According to ML-DFT (r2SCAN), the (103) facet of Ga-Co-Ag-Sn compound Ga<sub>3</sub>Co<sub>4</sub>AgSn<sub>4</sub> (P4/nmm) has an electron work function of 4.43 eV.
According to ML-r2SCAN+rVV10, the (100) facet of Pr<sub>2</sub>Se<sub>2</sub>Te (Pnma) (remark: 4f levels left out) has an ionization energy of 5.63 eV.
At the ML-DFT (r2SCAN) level, the Ni-Pt-Zn-Al compound Ni<sub>2</sub>Pt<sub>7</sub>Zn<sub>7</sub>Al<sub>2</sub> (F222) shows a K<sub>0</sub> of 187 GPa.
At the ML-r2SCAN+rVV10 level, the lithium barium bismuth telluride LiBa<sub>2</sub>BiTe (C222<sub>1</sub>) shows a hole mass of 0.60 m₀.